# ML estimates for known or invented materials (not simulated directly)

Mo, isolated Ru solute atom / ML-DFT-r2SCAN / E_sol relative to the pure solute element: 0.60 eV
Zr (P6/mmm, No. 191), isolated In solute atom / ML-DFT-r2SCAN / E_sol relative to the pure solute element: -0.85 eV
Ga (R-3m, No. 166), isolated Os solute atom / ML-r²SCAN+rVV10 / E_sol relative to the pure solute element: 0.78 eV
Ti (P6_3/mmc, No. 194), isolated Zn solute atom / ML-DFT-r2SCAN / E_sol relative to the pure solute element: -0.25 eV
Sn (Fd-3m, No. 227), isolated Zr solute atom / ML-DFT-r2SCAN / E_sol relative to the pure solute element: 1.67 eV
Ru (P6_3/mmc, No. 194), isolated Ti solute atom / ML-DFT-r2SCAN / E_sol relative to the pure solute element: -1.09 eV
Ta (Im-3m), dilute Ir solute / ML-DFT-r2SCAN / E_sol relative to the pure solute element: -1.91 eV
Pd, isolated Ge solute atom / ML-DFT-r2SCAN / E_sol relative to the pure solute element: -1.45 eV